Machine-learning estimates, not calculations

Q: What does ML-HSE06 give for a nearest-neighbor Cu$_\text{Ti}$–K$_\text{i}$ pair in anatase (titanium dioxide)?
A: The pair binding energy for neutral pair from neutral constituents (energy released on pairing) is 3.19 eV.

Q: What does surrogate HSE06 give for a Ga vacancy adjacent to interstitial vanadium in cubic gallium phosphide?
A: The pair binding energy for neutral pair from neutral constituents (energy released on pairing) is 3.95 eV.